{"formula": "amorphous Ti80Sn11Mg9 oxide", "xc": "ML-r2SCAN+rVV10", "remark": "a learned potential made the glass", "Young's modulus [GPa]": 124}
{"formula": "Bi2SrO2F4", "sg": "I4/mmm, #139", "xc": "ML-r2SCAN+rVV10", "hole effective mass m_h* [m_e]": 1.79}
{"formula": "VNa2O2", "sg": "P-3m1, #164", "xc": "ML-r2SCAN+U", "compression modulus [GPa]": 66}
{"formula": "cubic CsPbBr3 (100)/KMgH3 (110) junction", "xc": "ML-r2SCAN+rVV10 with HSE06 band edges", "valence band lineup (CsPbBr3 measured from KMgH3) [eV]": 1.22}